These calculated values have been blurred a little, so none is exact

Within approximate HSE06, a complex of F at an O site and substitutional Ti on the Hf sublattice in HfO2 (space group Pca21) is found to have a pair binding energy (F_O(+1) + Ti_Hf(-1) → F_O–Ti_Hf(0)) of 0.47 eV.